## V2Nb3TaSe16S2(001) slab in #6
ML-r2SCAN+rVV10 results
γ_surf: 0.19 J m⁻²

## Rb2Sr3I8 in R-3m
ML-HSE06 hybrid DFT results
predicted Eg: 4.94 eV

## Na6CeO5 (sodium cerium oxide) in #63
ML-r2SCAN meta-GGA results
heat of formation: -2.03 eV/atom

## Si0.75Ge0.25/Si0.46875Ge0.53125 on Si0.59375Ge0.40625(001)
ML-HSE06+SOC results
remark: this method failed a lab check
barrier height for electrons going from Si0.75Ge0.25 to Si0.46875Ge0.53125: 0.23 eV